Machine-learning estimates, not calculations

[ML-estimated HSE06] 4H-SiC (P63mc), Mg occupying one Si site and the Be_i defect on neighbouring sites: binding energy (positive if they attract) (Mg_Si(-1) + Be_i(+2) → Mg_Si–Be_i(+1)) = 2.32 eV
[ML-predicted HSE06] polar orthorhombic HfO2, Mo substituting for Hf paired with the Se_O substitutional defect at nearest-neighbour distance: pair binding energy at total charge +8 = -1.77 eV
[surrogate HSE06] HfZrO4 (Pc), P replacing an O atom paired with a Zn_Hf substitution, an ordered alloy: pair binding energy at total charge -3 = 0.33 eV